1. aluminum nitride (AlN) (P6_3mc), Si_{N}: ML-HSE06 hybrid DFT (remark: further charges may be stable) trap level E_t − E_v (+/0) 2.21 eV
2. AgGa3As2Se2 (P-4m2), Sr_{Ag}: ML-r2SCAN with HSE06 band edges (remark: further charges may be stable) trap level E_t − E_v (+/0) 0.95 eV
3. β-Al0.75Ga1.25O3/β-Al1.25In0.5Ga0.25O3, coherently strained to (001)-oriented β-AlIn0.5Ga0.5O3: an ML model of a dielectric-dependent hybrid + spin-orbit coupling (remark: this method failed a lab check) valence-band edge of β-Al0.75Ga1.25O3 above that of β-Al1.25In0.5Ga0.25O3 0.13 eV
4. Zn5Ga11Ag5Au3 (C2/m): ML-r2SCAN meta-GGA plasma frequency 5.57 eV